Rough figures, taken from calculations and perturbed at random

With approximate r2SCAN, we obtain for the 0 state of Zn(i) in fluorite CaF2 a long-range migration barrier (in all three dimensions) of 0.84 eV.
Calculations on Y_B bound to a nearest-neighbour B vacancy in charge state -3 in BN (zinc-blende) with approximate r2SCAN yield a diffusion barrier (in all three dimensions) of 4.61 eV.